| formula | space group | case | theory | result |
|---|---|---|---|---|
| BaSm2ZnO5 | Pnma | at 300 K | ML-r2SCAN | isotopically pure κ_ph 2.70 W/m·K |
| tetragonal K2Li2SeS | P4mm | absolute temperature 300 K | ML-r2SCAN | isotopically pure κ_ph 2.63 W/m·K |
| Cs2CuNbTe4 | Fddd | - | ML-r2SCAN+rVV10 | r2SCAN-BTE orientationally averaged lattice thermal conductivity at room temperature in the isotopically pure limit 0.54 W/m·K |
| monoclinic K2Sc2ZrTe6 | C2/m | temperature: 300 | ML-r2SCAN+rVV10 | r2SCAN-BTE orientationally averaged lattice thermal conductivity at room temperature in the isotopically pure limit 1.63 W/m·K |
| CaCO3 | C2/m | - | ML-r2SCAN | r2SCAN-BTE orientationally averaged lattice thermal conductivity at room temperature in the isotopically pure limit 3.21 W/m·K |
| monoclinic La3AgCuAuTe6 | Cm | - | ML-r2SCAN | r2SCAN-BTE orientationally averaged lattice thermal conductivity at room temperature in the isotopically pure limit 0.64 W/m·K |
| rhombohedral BLuF6 | R-3 | absolute temperature 300 K | ML-r2SCAN | isotopically pure κ_ph 1.84 W/m·K |
| SrV(SO4)2 | R-3 | at 300 K | ML-r2SCAN+U | isotopically pure κ_ph 2.24 W/m·K |
| Al6UO12 | R-3 | temperature: 300 | ML-r2SCAN | r2SCAN-BTE orientationally averaged lattice thermal conductivity at room temperature in the isotopically pure limit 8.6 W/m·K |
| monoclinic BiNbO4 (bismuth niobate) | C2/c | - | ML-r2SCAN | r2SCAN-BTE orientationally averaged lattice thermal conductivity at room temperature in the isotopically pure limit 2.19 W/m·K |
| monoclinic ordered Mg0.8Hg0.2O | C2/m | absolute temperature 300 K | ML-r2SCAN+U | isotopically pure κ_ph 5.8 W/m·K |
| Ca9Sc2Fe14O33 | Cmcm | temperature: 300 | ML-r2SCAN | r2SCAN-BTE orientationally averaged lattice thermal conductivity at room temperature in the isotopically pure limit 5.5 W/m·K |
| cubic Rb2TaNbO6 | Fm-3m | temperature: 300 | ML-r2SCAN | r2SCAN-BTE orientationally averaged lattice thermal conductivity at room temperature in the isotopically pure limit 7.3 W/m·K |
| monoclinic BaGa2O4 (barium gallate) | Cc | absolute temperature 300 K | ML-r2SCAN+U | isotopically pure κ_ph 1.94 W/m·K |
| monoclinic Ba3SrMg4F16 | P2_1 | absolute temperature 300 K | ML-r2SCAN | isotopically pure κ_ph 1.08 W/m·K |
| orthorhombic Ca2HgAs2 | Cmc2_1 | - | ML-r2SCAN+rVV10 | r2SCAN-BTE orientationally averaged lattice thermal conductivity at room temperature in the isotopically pure limit 1.19 W/m·K |
| rhombohedral Cs3(B12H12)Br | R-3m | absolute temperature 300 K | ML-r2SCAN | isotopically pure κ_ph 0.82 W/m·K |
| trigonal Sr2H3I | P-3m1 | absolute temperature 300 K | ML-r2SCAN | isotopically pure κ_ph 1.96 W/m·K |
| rhombohedral MnMg4S5 | R3m | - | ML-r2SCAN | r2SCAN-BTE orientationally averaged lattice thermal conductivity at room temperature in the isotopically pure limit 18.8 W/m·K |
| orthorhombic CsBeAlTe2Se | C222_1 | absolute temperature 300 K | ML-r2SCAN+rVV10 | isotopically pure κ_ph 1.19 W/m·K |
| AgCu(SeO4)2 | P-1 | at 300 K | ML-r2SCAN+U | isotopically pure κ_ph 2.74 W/m·K |
| Zr2Sc4Se5S5 | P2 | temperature: 300 | ML-r2SCAN+rVV10 | r2SCAN-BTE orientationally averaged lattice thermal conductivity at room temperature in the isotopically pure limit 4.7 W/m·K |
| monoclinic Sc2W2O9 | Cm | absolute temperature 300 K | ML-r2SCAN | isotopically pure κ_ph 4.4 W/m·K |
| monoclinic AgIn(SO4)2 | C2/m | - | ML-r2SCAN | r2SCAN-BTE orientationally averaged lattice thermal conductivity at room temperature in the isotopically pure limit 1.06 W/m·K |
| orthorhombic NiZr2S4 | Cmc2_1 | temperature: 300 | ML-r2SCAN | r2SCAN-BTE orientationally averaged lattice thermal conductivity at room temperature in the isotopically pure limit 7.4 W/m·K |
| tetragonal K6LuP6S20 | P-4m2 | absolute temperature 300 K | ML-r2SCAN+rVV10 | isotopically pure κ_ph 0.37 W/m·K |
| tetragonal Mg2CaZn2Se5 | I-4m2 | absolute temperature 300 K | ML-r2SCAN | isotopically pure κ_ph 5.0 W/m·K |
| monoclinic CaLa2SnO6 | P2_1/c | absolute temperature 300 K | ML-r2SCAN | isotopically pure κ_ph 3.09 W/m·K |
| Cs2Mg3Te4 | Pnma | temperature: 300 | ML-r2SCAN+rVV10 | r2SCAN-BTE orientationally averaged lattice thermal conductivity at room temperature in the isotopically pure limit 0.48 W/m·K |
| monoclinic LaLiSe2 | P2_1/c | absolute temperature 300 K | ML-r2SCAN+rVV10 | isotopically pure κ_ph 1.62 W/m·K |
| orthorhombic ZrSnTe4 | Cmc2_1 | - | ML-r2SCAN+rVV10 | r2SCAN-BTE orientationally averaged lattice thermal conductivity at room temperature in the isotopically pure limit 2.74 W/m·K |
| orthorhombic CdBr2 (cadmium(II) bromide) | Ibam | temperature: 300 | ML-r2SCAN+rVV10 | r2SCAN-BTE orientationally averaged lattice thermal conductivity at room temperature in the isotopically pure limit 0.64 W/m·K |